Machine-learning estimates, not calculations

surrogate r2SCAN+rVV10 gives Ru(0001)/LiGaO2(010) (remark: this method failed a lab check: a work of adhesion's change between two substrates) a work of separation of 1.8 J/m².
surrogate r2SCAN+rVV10 predicts that a Pm-3m AuZn(111)/R-3 CrI3(0001) stack (remark: this method failed a lab check: work of separation) has a work of separation of 0.5 J/m².
surrogate r2SCAN+rVV10 gives P4/mmm Ca3BN3(110) on C2/c Nb2O5(100) a work of separation of 1.58 J/m².
surrogate r2SCAN+rVV10 predicts that a P63/mmc Zr(10-11)/P-6m2 TaN(10-10) stack has a work of separation of 3.86 J/m².
surrogate r2SCAN+rVV10 predicts that a Pm-3n Nb3Ge(100)/P-1 Mg2V2O7(010) stack (remark: this method failed a lab check: work of separation) has a work of separation of 1.92 J/m².
surrogate r2SCAN+rVV10 gives P-3m1 Ti2O(0001) on Fm-3m YB12(110) a work of separation of 6.07 J/m².
surrogate r2SCAN+rVV10 predicts that an I4/mcm Ta5Ge3(101)/Fm-3m Ag(111) stack has a work of separation of 2.44 J/m².
surrogate r2SCAN+rVV10 gives Pm-3m Pd3Sn(100) on P-3m1 Co2AlSi2(01-11) a work of separation of 3.61 J/m².
surrogate r2SCAN+rVV10 gives Fm-3m ZrB12(111) on R-3c LaAlO3(0001) (remark: this method failed a lab check: work of separation) a work of separation of 1.15 J/m².
surrogate r2SCAN+rVV10 predicts that P63/mmc BN(0001) on F-43m GaSb(111)A has a work of separation of 0.29 J/m².
surrogate r2SCAN+rVV10 gives a Fd-3m ZrW2(110)/Pnma LaFeO3(100) stack (remark: this method failed a lab check: work of separation) a work of separation of 3.04 J/m².
surrogate r2SCAN+rVV10 gives a Fd-3m LaPt2(100)/Fm-3m Al(100) stack a work of separation of 3.24 J/m².